Compound; Space group; Case; Method; Result
Ba7Sr2Zn4Hf4O21; I-4m2; -; ML-r2SCAN; predicted minimum direct band gap 3.76 eV
Sr4SnO6; R-3c; -; ML-r2SCAN+U; total infrared intensity 6785 km/mol
TaSb2(001) [C2/m]/BaAu2P4(111) [Fddd] stack; -; -; ML-r2SCAN+rVV10; shortest interatomic distance across the interface 2.44 Å
WPO5; P2_12_12_1; -; ML-r2SCAN+U; vib. free energy (1000 K) -161 meV atom⁻¹
Hf7Zr8WO32; I-42m; -; ML-r2SCAN; largest effective transverse piezoelectric coefficient of a clamped film 2.07 C/m2
CaDy2HfP4; P2/m; -; ML-r2SCAN; stiffness coefficient c44 76.6 GPa
Mg3Ni2Y; Fd-3m; -; ML-r2SCAN; Debye-averaged speed of sound 3.25 km s⁻¹
InSb(110) [F-43m]/ZnSnSb2(101) [I-42d] heterojunction, lattice match 3; -; -; ML-r2SCAN+rVV10 with HSE06 band edges; CBO (InSb relative to ZnSnSb2) -0.46 eV
Sr2Ca3LaZn6Pd6; C2/m; -; ML-r2SCAN; bare Drude plasma energy 3.55 eV
K2PaF7; Pm; -; ML-r2SCAN+SOC; spin splitting ΔEVB 4.98 meV
TlAg2ScSe4; I-4; neutral Ag vacancy; ML-r2SCAN+rVV10; M_tot(with vacancy) − M_tot(pristine) 0.005 Bohr magnetons
Ba2IBrF2; C2/m; -; ML-r2SCAN+rVV10 shifted to the HSE06 gap; direct optical absorption onset E_onset at 1 μm⁻¹ 5.66 eV